# Properties predicted by machine learning for materials that may not exist

When TlI2Cl (space group C2/m, No. 12) (at a temperature of 300 K) is calculated with ML-r²SCAN+rVV10, the κph ∥ c is 0.45 W/mK.